These calculated values have been blurred a little, so none is exact

When B on Ga's site next to Sn on Ga's site in wurtzite GaN [P63mc] is calculated with approximate HSE06, the binding energy (positive if they attract) (B_Ga(0) + Sn_Ga(+1) → B_Ga–Sn_Ga(+1)) is -0.15 eV.
When a complex of substitutional beryllium on the gallium site and substitutional beryllium on the gallium site in beta-gallium oxide [C2/m] is calculated with approximate HSE06 (remark: the host may rearrange around Be_Ga–Be_Ga(+2); the host may rearrange around Be_Ga–Be_Ga(+1)), the transition level above valence band (+2/+1) is 0.29 eV.